# Learned estimates of DFT results

| Crystal | Symmetry | System | Functional | Remark | Result |
|---|---|---|---|---|---|
| LiAgAl2Te4 | Pc | (010) slab | ML-r²SCAN+rVV10 | - | surface energy σ 0.4 J m-2 |
| V2Pd | Fmmm | - | ML-DFT-r2SCAN | - | plasma energy 4.1 eV |
| ZnCuTiO(PO4)2 | Pnma | - | ML-r²SCAN+U | - | effective mass of electrons 12 mₑ |
| crystalline Ti/amorphous ZrO2 interface, with 7 O/nm² at the interface | - | - | ML-DFT-r2SCAN | a learned potential made the glass; this method failed a lab check | WF_eff 3.6 eV |